| formula | symmetry | theory | remark | result |
|---|---|---|---|---|
| tetragonal SrMnWO₆ | I4/m | ML-r2SCANh | without LO-TO splitting | top optical phonon 859 cm-1 |
| amorphous SiO2/HfO2 with an oxide layer of 75% Ba and 25% Li | - | ML-DFT-r2SCAN | a learned potential made the glass; this method failed a lab check; the HfO2 is largely crystalline | threshold shift -1.304 V |